Approximate values from a learned model for real and hypothetical materials:

ML-HSE06 run on amorphous Sb95Ti5 oxide (remark: a learned potential made the glass) finished: estimated band gap including tail states = 3.43 eV
ML-r²SCAN+U run on LiFe(SO₄)F (lithium iron fluorosulfate) [P1, #1], (103̄) slab, from the bulk band edges finished: E_vac − E_VBM = 6.00 eV
ML-r²SCAN run on CaAl₂B₂O₇ [Cmcm, #63], (010) slab finished: E_vac − E_VBM = 6.20 eV
ML-r²SCAN+rVV10 with HSE06 band edges run on GeF₄ (germanium tetrafluoride) [I4/mmm, #139], vanadium-on-germanium substitution, at the chemical potential limit most favorable to the defect (remark: further charges may be stable) finished: formation energy with the Fermi level at midgap = 0.13 eV
ML-r²SCAN with HSE06 band edges run on 6H-SiC(0001̄)/Mo₃Os interface (remark: this method failed a lab check) finished: n-type Schottky barrier height = 1.06 eV
ML-r²SCAN run on Gd2RuO6 [C2/c] finished: bulk modulus B_0 = 120 GPa
ML-HSE06 run on SrCa3Br8 [R-3m] finished: estimated band-gap energy = 5.49 eV
ML-r²SCAN run on NdSmAl₂O₆ [P1̄, #2] finished: hole effective mass m_h* = 2.09 m0
ML-HSE06 run on LiLuO₂ [Pnma, #62] finished: clamped-ion dielectric permittivity ε(∞) = 3.37
ML-r²SCAN+rVV10 run on CuBe₂GeCo₄ [I4̄2m, #121] finished: plasma frequency ω_p = 4.50 eV
ML-HSE06 run on Li6BiMoO8 [P2], neutral O vacancy, O-rich finished: energy of formation = 1.39 eV
ML-r²SCAN run on MgAl₂SiP₄ [Pc, #7] finished: estimated band-gap energy = 2.04 eV
ML-r²SCAN+rVV10 with HSE06 band edges run on NaNO₃(101̄4) (R3̄c) deposited on InGaN₂(110) (Pmc2₁) [wurtzite (10-10)] finished: valence band offset of NaNO₃ with respect to InGaN₂ = -2.74 eV
ML-r²SCAN run on Sr₁₂LiAsSe₁₅ [P6₃/mmc, #194] finished: optical dielectric constant calculated with r2SCAN = 5.71
ML-r²SCAN run on a-Si₀.₄Al₀.₃₇Ta₀.₂₃O₁.₉₃ (remark: a learned potential made the glass) finished: estimated band gap including tail states = 3.79 eV
ML-r²SCAN+rVV10 run on Mg₃ZnTe₄ [P4̄3m, #215], neutral magnesium vacancy defect (Vac_Mg), Mg-rich limit finished: energy of formation = 4.30 eV
ML-r²SCAN run on Sr₂OsH₆ [Fm3̄m, #225] finished: E_f = -0.70 eV atom⁻¹
ML-r²SCAN with HSE06 band edges run on Al₁₄InGaN₁₆ [P4₂/nbc, #133], native nitrogen interstitial (Nᵢ) (remark: further charges may be stable) finished: (0/−1) level relative to the valence band maximum = 2.19 eV
ML-r²SCAN run on YCo₃Al₂ [P6/mmm, #191], cobalt–aluminum anti-site defect pair, charge: 0 finished: defect formation energy E_form of a closely spaced antisite pair = 0.78 eV
ML-r²SCAN+rVV10 run on 1L MoS₂ on a Ni(100) electrode finished: unrelaxed W_sep = 1.78 J/m²
ML-r²SCAN run on Ru [P63/mmc], dilute Hf solute finished: enthalpy of dissolution of the solute from its elemental form = -0.52 eV
ML-r²SCAN run on Cr₃Ag–a-Al₂O₃ interface (remark: a learned potential made the glass; this method failed a lab check) finished: effective work function (EWF) = 4.01 eV
an ML model of a dielectric-dependent hybrid + SOC run on Na₀.₅Ag₀.₅NbO₃/BiAlO₃ heterojunction, pseudomorphic on BaSn₀.₅Ti₀.₅O₃(001) (remark: this method failed a lab check) finished: conduction band offset of BiAlO₃ with respect to Na₀.₅Ag₀.₅NbO₃ = 0.09 eV
ML-r²SCAN run on ZrSn₃O₈ [P2/c, #13] finished: isotope-pure κ_ph at T = 300 K, averaged over directions (BTE, r2SCAN) = 19.3 W/m-K